Neural-network predictions for real and hypothetical materials (not calculations).

MgTaPO₆ (P4₂nm, #102) was studied in ML-DFT-r2SCAN, where its mean electron effective mass equals 1.18 m_e.
the silver tantalate/potassium niobate heterojunction, strained to SrTiO₃ (001) was studied in an ML model of a dielectric-dependent hybrid + spin-orbit coupling (remark: this method failed a lab check), where its hole barrier from the first layer into the second equals 0.60 eV.
Within ML-r2SCAN+rVV10, tetragonal MnPd(001) on top of tetragonal strontium peroxide (001) (remark: this method failed a lab check) is found to have a work of separation of 4.51 J/m².
CaPd2Ag3 (C2) was studied in ML-DFT-r2SCAN, where its plasma frequency equals 4.77 eV.